Predictions of a model fitted to DFT for materials that may not exist (not calculations):

Calculations on Bi₅AgS₈ in No. 216 with ML-r²SCAN+rVV10 yield an estimated band gap of 1.44 eV.

Calculations on Ga₂La in No. 191 with ML-DFT-r2SCAN yield a resistivity at 300 K of 54 μΩ cm.